Predictions of a model fitted to DFT for possibly hypothetical materials:

| crystal | theory | mass density ρ_m [g/cm^3] |
|---|---|---|
| non-crystalline As17Sb17Se66 (at.%) | an ML model of a learned potential | 4.71 |
| non-crystalline Y2O3–SiO2–La2O3 (48.8 mol% Y2O3, 34.7 mol% SiO2, 16.5 mol% La2O3) | an ML model of a learned potential | 4.92 |